Properties predicted by machine learning for real and hypothetical materials (not calculations):

Calculations on LiGdCoWO4F2 (I4_1/acd, no. 142) with ML-HSE06 yield a largest atomic moment of 7.0 μB.
Calculations on CuCr4SbS8 (R3m, no. 160) with ML-r2SCAN yield a largest atomic moment of 2.85 μB.
Calculations on LaTb2RuO6 (P4/nbm) with ML-r²SCAN+rVV10 (remark: 4f moments left out) yield a largest atomic moment of 0.61 μB.
Calculations on Ba2RaCr3O12 (P622, no. 177) with ML-r²SCAN+U+rVV10 yield a largest atomic moment of 1.03 μB.
Calculations on Tm3Co6Ge5 (Imm2) with ML-r2SCAN (remark: 4f moments left out) yield a largest atomic moment of 1.39 μB.
Calculations on Pb2NiIrO6 (P1, no. 1) with ML-HSE06 yield a largest atomic moment of 1.64 μB.
With ML-r²SCAN+U+rVV10, we obtain for Pu3V2Pb6I10Cl9 (Cm, no. 8) a largest atomic moment of 4.5 μB.
With ML-r2SCAN, we obtain for Zr12Sn2MnSiO32 (Fmm2, no. 42) a largest atomic moment of 2.46 μB.
Calculations on Cu9Co3Ga4 (Pm-3m, no. 221) with ML-r2SCAN yield a largest atomic moment of 1.55 μB.
With ML-r2SCAN, we obtain for GdAgGe (P-62m) a largest atomic moment of 7.2 μB.
With ML-r²SCAN+U, we obtain for Cd2MnO4 (Fd-3m, no. 227) a largest atomic moment of 2.89 μB.
Calculations on BaSrCu12O8 (P4/n, no. 85) with ML-r²SCAN+U+rVV10 yield a largest atomic moment of 0.61 μB.
Calculations on HfZrFeGe (Pm, no. 6) with ML-r2SCAN yield a largest atomic moment of 2.30 μB.
Calculations on Pb2CaIrO6 (C2/m) with ML-r2SCAN yield a largest atomic moment of 0.72 μB.
Calculations on Ca3MnF12 (C2/c, no. 15) with ML-HSE06 yield a largest atomic moment of 2.35 μB.
With ML-r2SCAN, we obtain for Ca5Fe8Ag4Sn6 (P1, no. 1) a largest atomic moment of 3.07 μB.